Sc3RuC4/diamond(111) was studied in ML-r2SCAN with HSE06 band edges (remark: this method failed a lab check), where its p-type Schottky barrier equals 1.10 eV.
Within ML-r2SCAN with HSE06 band edges, LaZn4/AlP(001) (remark: this method failed a lab check) is found to have a p-type Schottky barrier of 1.81 eV.
Within ML-r2SCAN with HSE06 band edges, Ir2P on 6H-SiC(0001) (remark: this method failed a lab check) is found to have a p-type Schottky barrier of 1.67 eV.
Within ML-r2SCAN with HSE06 band edges, VPt/AlP(001) (remark: this method failed a lab check) is found to have a p-type Schottky barrier of 1.52 eV.
Within ML-r2SCAN with HSE06 band edges, HfNi2Ga/diamond(111) (remark: this method failed a lab check) is found to have a p-type Schottky barrier of 1.17 eV.
Within ML-r2SCAN with HSE06 band edges, ZrIr2/AlGaN2(0001) (remark: this method failed a lab check) is found to have a p-type Schottky barrier of 2.43 eV.
VPd3/Si(100), with interfacial C was studied in ML-r2SCAN with HSE06 band edges (remark: this method failed a lab check), where its p-type Schottky barrier equals 0.46 eV.
Within ML-r2SCAN with HSE06 band edges, Nb3Ir/Si(100) (remark: this method failed a lab check) is found to have a p-type Schottky barrier of 0.71 eV.